Predictions of a model fitted to DFT for known or invented materials (not simulated directly):

We ran ML-r²SCAN+U on Ba3O9Sm4 (space group R3) (absolute temperature 300 K) and found that its lattice thermal diffusivity αL is 0.58 mm²/s.
When Sr4Ce3PuN8 (space group Pmma) (at 300 K) is calculated with ML-r²SCAN, the lattice thermal diffusivity αL is 2.07 mm²/s.
We ran ML-r²SCAN on Ca5(VO4)3Br (space group P63/m) (at 300 K) and found that its lattice thermal diffusivity αL is 0.51 mm²/s.
When CoGdO3 (space group R-3c) (absolute temperature 300 K) is calculated with ML-r²SCAN, the lattice thermal diffusivity αL is 1.60 mm²/s.
We ran ML-r²SCAN+U on AgF4OZn (space group P-1) (absolute temperature 300 K) and found that its lattice thermal diffusivity αL is 0.95 mm²/s.
When AsGaO5Y2 (space group Ima2) (absolute temperature 300 K) is calculated with ML-r²SCAN+U, the lattice thermal diffusivity αL is 1.74 mm²/s.
We ran ML-r²SCAN+rVV10 on Al2BaTe4 (space group P4/nbm) (absolute temperature 300 K) and found that its lattice thermal diffusivity αL is 1.99 mm²/s.
When Rb2Y2HfS6 (space group C2/m) (at 300 K) is calculated with ML-r²SCAN+rVV10, the lattice thermal diffusivity αL is 1.99 mm²/s.
When NaCdPO4 (space group Cmcm) (at 300 K) is calculated with ML-r²SCAN, the lattice thermal diffusivity αL is 1.26 mm²/s.
We ran ML-r²SCAN on La2MgHfO6 (space group P21/c) (at 300 K) and found that its lattice thermal diffusivity αL is 1.59 mm²/s.
We ran ML-r²SCAN+rVV10 on CrCs2Se3 (space group Cmcm) (absolute temperature 300 K) and found that its lattice thermal diffusivity αL is 0.51 mm²/s.
We ran ML-r²SCAN+U on Mn3Nb2O8 (space group Pmn21) (absolute temperature 300 K) and found that its lattice thermal diffusivity αL is 1.06 mm²/s.
We ran ML-r²SCAN on AgInS4Zn2 (space group Pmn21) (absolute temperature 300 K) and found that its lattice thermal diffusivity αL is 2.06 mm²/s.
We ran ML-r²SCAN on AlCo3O6 (space group R-3) (absolute temperature 300 K) and found that its lattice thermal diffusivity αL is 12.1 mm²/s.
We ran ML-r²SCAN on Bi3NiO12Se2SrY (space group C2/c) (absolute temperature 300 K) and found that its lattice thermal diffusivity αL is 0.58 mm²/s.
We ran ML-r²SCAN+U on AgAlCrO6 (space group P3) (absolute temperature 300 K) and found that its lattice thermal diffusivity αL is 2.76 mm²/s.
We ran ML-r²SCAN+U on BrClCrF4V (space group Fmm2) (absolute temperature 300 K) and found that its lattice thermal diffusivity αL is 1.92 mm²/s.
When Ga10O14S (space group C2/m) (absolute temperature 300 K) is calculated with ML-r²SCAN, the lattice thermal diffusivity αL is 2.82 mm²/s.
We ran ML-r²SCAN on Pb4S7 (space group C2) (at 300 K) and found that its lattice thermal diffusivity αL is 0.43 mm²/s.
We ran ML-r²SCAN on Tl2SrTe2 (space group P-3m1) (at 300 K) and found that its lattice thermal diffusivity αL is 0.96 mm²/s.
We ran ML-r²SCAN on ZnAl2SeS3 (space group P1) (at 300 K) and found that its lattice thermal diffusivity αL is 7.2 mm²/s.
When Fe8Ir3MnO16 (space group P-4m2) (absolute temperature 300 K) is calculated with ML-r²SCAN+U, the lattice thermal diffusivity αL is 3.77 mm²/s.
When Hf2N2S (space group P63/mmc) (at 300 K) is calculated with ML-r²SCAN, the lattice thermal diffusivity αL is 8.2 mm²/s.
We ran ML-r²SCAN on Sr2MgB6O12 (space group R-3) (at 300 K) and found that its lattice thermal diffusivity αL is 1.38 mm²/s.